A machine-learned model estimated all of the following values to approximate the stated functional; they are not calculations or measurements. Some random noise has been added.

As for Au(111) on B-ended TiB2(0001) (aluminium diboride structure) with an amount of C equivalent to 0.14 ML between them (remark: this method has passed no lab check, and failed one on pairs that react), the interfacial work of separation with ML-estimated r2SCAN+rVV10 comes out at 2.8 J/m².
The ML-estimated r2SCAN+rVV10 prediction for the relaxed film-substrate work of separation of the Au(001)/VN(110) (rock salt structure) interface after the addition of B at a dose of 1.4e15 cm^-2 (remark: this method has passed no lab check, and failed one on pairs that react) is 2.77 J/m².
Property: relaxed work of separation (cost per unit area of detaching the film, with the impurity on the more favourable face); system: a layer of Pt(001) on a substrate of PtCoO2(11-20) (delafossite structure) with 13.9 atoms of B per square nanometre sandwiched between them (remark: not checked against measurements); ML-estimated r2SCAN value: about 2.56 J/m².
The relaxed separation work obtained with ML-estimated r2SCAN+rVV10 for the In(101)/Nb-ended 211 MAX-type Nb2AlC(0001) junction incorporating 4.0 atoms/nm² of F (remark: this method has passed no lab check, and failed one on pairs that react) is about 2.3 J/m2.
The ML-estimated r2SCAN result for the relaxed interfacial work of separation of the interface between Rh(111) and LiTaO3(10-10) (lithium niobate structure) containing an amount of F equivalent to 0.42 ML (remark: not checked against measurements) is 1.3 J/m2.
In the case of an overlayer of In(101) on zircon-type ScPO4(100) with H at an areal density of 2.6 nm^-2 at the buried interface (remark: this method failed a lab check: a work of adhesion's change between two substrates), the relaxed film-substrate work of separation from ML-estimated r2SCAN+rVV10 is 0.4 J/m².
With the ML-estimated r2SCAN functional, the separation energy per unit area (after relaxation, impurity kept on the side that minimizes the energy) for an interface holding 9.4e14 S atoms per square centimetre between Cu(111) and lithium metasilicate-type Li2SiO3(100) (remark: not checked against measurements) works out to about 0.2 J/m².
